These calculated values have been blurred a little, so none is exact

- α-aluminium oxide, Y_Al–V_Al: approximate DFT-HSE06 (remark: Y_Al–v_Al(+1) can rearrange into a lower defect; the host may rearrange around Y_Al–v_Al(+1); Y_Al–v_Al can rearrange into a lower defect) charge-state transition level (1+/0) referenced to the VBM 0.51 eV